Machine-learning estimates, not calculations

monoclinic HfO2 (space group P21/c), I on O's site next to a vacancy of Hf by ML-estimated hybrid DFT (HSE06) => E_bind (I_{O}[+1] + V_{Hf}[−2] -> (I_{O}-V_{Hf})[−1], isolated defects minus complex) 5.21 eV